Neural-network predictions for known or invented materials

With ML-r2SCAN with HSE06 band edges, we obtain for NiAl in contact with Ge(111) (remark: this method failed a lab check) an E_c − E_F at the interface of 0.56 eV.
Calculations on TaIr on Ge(001) with ML-r2SCAN with HSE06 band edges (remark: this method failed a lab check) yield an E_c − E_F at the interface of 0.53 eV.
With ML-r2SCAN with HSE06 band edges, we obtain for Mg2Er on GaN(10-10) (remark: this method failed a lab check; 4f levels left out) an E_c − E_F at the interface of 0.73 eV.
With ML-r2SCAN with HSE06 band edges, we obtain for NbCr2 on Ge(110) (remark: this method failed a lab check) an E_c − E_F at the interface of 0.52 eV.
Calculations on Y5Si3 in contact with β-Ga2O3(-201) with ML-r2SCAN with HSE06 band edges (remark: this method failed a lab check) yield an E_c − E_F at the interface of -0.25 eV.
With ML-r2SCAN with HSE06 band edges, we obtain for Fe3Pt in contact with 3C-SiC(110) (remark: this method failed a lab check) an E_c − E_F at the interface of 0.55 eV.
Calculations on YIn3 in contact with N-terminated diamond(100) with ML-r2SCAN with HSE06 band edges (remark: this method failed a lab check) yield an E_c − E_F at the interface of 3.36 eV.
Calculations on Pt5Ga3 in contact with AlN(000-1) with ML-r2SCAN with HSE06 band edges (remark: this method failed a lab check) yield an E_c − E_F at the interface of 2.98 eV.
Calculations on TaIr in contact with BeTe(110) with ML-r2SCAN with HSE06 band edges (remark: this method failed a lab check) yield an E_c − E_F at the interface of 1.65 eV.
With ML-r2SCAN with HSE06 band edges, we obtain for Ti3Rh5 in contact with Si(110) (remark: this method failed a lab check) an E_c − E_F at the interface of 0.60 eV.
Calculations on IrTe2 in contact with GaAs(100) with ML-r2SCAN with HSE06 band edges (remark: this method failed a lab check) yield an E_c − E_F at the interface of 0.85 eV.
Calculations on PtTe on Si(001), with segregated Au with ML-r2SCAN with HSE06 band edges (remark: this method failed a lab check) yield an E_c − E_F at the interface of 0.67 eV.
Calculations on Mg2Er in contact with 6H-SiC(0001) with ML-r2SCAN with HSE06 band edges (remark: this method failed a lab check; 4f levels left out) yield an E_c − E_F at the interface of 0.98 eV.
With ML-r2SCAN with HSE06 band edges, we obtain for RhTe2 in contact with SiGe(110) (remark: this method failed a lab check) an E_c − E_F at the interface of 0.73 eV.
With ML-r2SCAN with HSE06 band edges, we obtain for Zr3Ga2 in contact with GaN(0001) (remark: this method failed a lab check) an E_c − E_F at the interface of 0.49 eV.
Calculations on PtTe on Si(110), with segregated O with ML-r2SCAN with HSE06 band edges (remark: this method failed a lab check) yield an E_c − E_F at the interface of 0.65 eV.